Values estimated by a neural network for possibly hypothetical materials

Calculations on melt-quenched amorphous NbO$_{1.55}$N$_{0.63}$ with ML-r2SCAN (remark: a learned potential made the glass) yield a static relative permittivity of 30.3.
With ML-HSE06+SOC, we obtain for Zn0.3125Cd0.6875Se/InP on InP(001) (remark: this method failed a lab check) a band offset CBM(InP) − CBM(Zn$_{0.3125}$Cd$_{0.6875}$Se) of 0.16 eV.
Calculations on Ca$_3$Ta$_3$Cu$_2$Ir$_3$ [P6$_2$22, hexagonal] with ML-r2SCAN yield a modulus of rigidity of 45.5 GPa.
Calculations on a Fe$_2$O$_3$(01$\bar{1}$2)/SrTa$_4$O$_{11}$(10$\bar{1}$2) heterostructure with ML-r2SCAN+rVV10 with HSE06 band edges yield a band offset VBM(Fe$_2$O$_3$) − VBM(SrTa$_4$O$_{11}$) of 0.66 eV.
Calculations on Al$_2$In$_6$RhF$_{27}$ [P321, trigonal] with ML-r2SCAN and HSE06 yield an ion-clamped dielectric constant of 2.17.
With ML-r2SCAN, we obtain for MnSc$_3$O$_6$ [R$\bar{3}$, rhombohedral] an estimated band-gap energy of 0.78 eV.
With ML-r2SCAN, we obtain for SrRhTeO$_6$ [P$\bar{3}$1c, trigonal] an electron effective mass of 11.8 m_0.
With ML-r2SCAN, we obtain for Hf2AlCo3PtW3 [Pm] a resistivity ρ at 300 K of 66 uOhm cm.